an InGaAs2 (100) [zincblende (110)]/PbTi3O7 (001) junction was studied in ML-r2SCAN+rVV10 with HSE06 band edges, where its valence offset (film less substrate) equals 2.0 eV.
Within ML-r2SCAN+rVV10 with HSE06 band edges, a BaTiSi3O9 (0001)/ScAl3C3 (0001) junction is found to have a valence offset (film less substrate) of -3.9 eV.
R-3m KNdS2(10-14) on P4mm BaTiO3(100) was studied in ML-r2SCAN+rVV10 with HSE06 band edges (remark: 4f levels left out), where its valence offset (film less substrate) equals 1.6 eV.
Within ML-r2SCAN+rVV10 with HSE06 band edges, C2/m In2Si2O7(110) on I-42d CuInSe2(101) is found to have a valence offset (film less substrate) of -3.2 eV.
a NaCl (100)/RbNdS2 (10-11) junction, lattice match 3 was studied in ML-r2SCAN+rVV10 with HSE06 band edges (remark: 4f levels left out), where its valence offset (film less substrate) equals -2.2 eV.
a LaCuOS (001)/InP (110) junction was studied in ML-r2SCAN+rVV10 with HSE06 band edges, where its valence offset (film less substrate) equals 0.3 eV.
Within ML-r2SCAN+rVV10 with HSE06 band edges, a BaS (100)/InGaSb2 (100) [zincblende (110)] junction is found to have a valence offset (film less substrate) of -2.0 eV.
Within ML-r2SCAN+rVV10 with HSE06 band edges, a MgO (100)/LiCoO2 (10-14) junction is found to have a valence offset (film less substrate) of -0.8 eV.
Within ML-r2SCAN+rVV10 with HSE06 band edges, Fd-3m Lu2Sn2O7(110) on I4/mcm Ba3SiO5(112) is found to have a valence offset (film less substrate) of -1.8 eV.
a KBr (100)/Se (10-10) junction was studied in ML-r2SCAN+rVV10 with HSE06 band edges, where its valence offset (film less substrate) equals -1.4 eV.
a GaP (110)/YGaO3 (001) [Pcca] junction was studied in ML-r2SCAN+rVV10 with HSE06 band edges, where its valence offset (film less substrate) equals 2.9 eV.
a SrSnO3 (010)/KLaS2 (0001) junction, lattice match 2 was studied in ML-r2SCAN+rVV10 with HSE06 band edges, where its valence offset (film less substrate) equals -1.4 eV.
Pnma CaTiO3(001) on Cmcm KCuO2(010) was studied in ML-r2SCAN+rVV10 with HSE06 band edges, where its valence offset (film less substrate) equals -1.3 eV.
P4/nmm SrTiN2(001) on Fm-3m PbS(100) was studied in ML-r2SCAN+rVV10 with HSE06 band edges, where its valence offset (film less substrate) equals -0.4 eV.
Pn-3m Cu2O(110) on P2/c InTaO4(010) was studied in ML-r2SCAN+rVV10 with HSE06 band edges, where its valence offset (film less substrate) equals 2.8 eV.
Within ML-r2SCAN+rVV10 with HSE06 band edges, an AlN (11-20)/hexagonal CdSe (0001)A junction is found to have a valence offset (film less substrate) of -1.3 eV.
I-42m Ag2BaGeS4(001) on Fm-3m Na2Te(111) was studied in ML-r2SCAN+rVV10 with HSE06 band edges, where its valence offset (film less substrate) equals 0.0 eV.
Within ML-r2SCAN+rVV10 with HSE06 band edges, a ZnSe (110)/MgF2 (110) junction is found to have a valence offset (film less substrate) of 5.5 eV.
an Y2MoO6 (110)/AgAlTe2 (101) junction was studied in ML-r2SCAN+rVV10 with HSE06 band edges, where its valence offset (film less substrate) equals -2.7 eV.
Within ML-r2SCAN+rVV10 with HSE06 band edges, Pm-3m SrTiO3(100) on Cmc21 Al4CO4(010) is found to have a valence offset (film less substrate) of 0.6 eV.
a PrNbO4 (010)/VS4 (11-1) junction was studied in ML-r2SCAN+rVV10 with HSE06 band edges (remark: 4f levels left out), where its valence offset (film less substrate) equals -2.5 eV.
Within ML-r2SCAN+rVV10 with HSE06 band edges, F-43m GaN(110) on Fm-3m SrF2(110) is found to have a valence offset (film less substrate) of 4.1 eV.
Pmmm KAuO2(001) on Pn-3m Cu2O(110) was studied in ML-r2SCAN+rVV10 with HSE06 band edges, where its valence offset (film less substrate) equals -1.1 eV.
a Ca3SnO (110)/RbHoO2 (10-14) junction was studied in ML-r2SCAN+rVV10 with HSE06 band edges (remark: 4f levels left out), where its valence offset (film less substrate) equals 4.6 eV.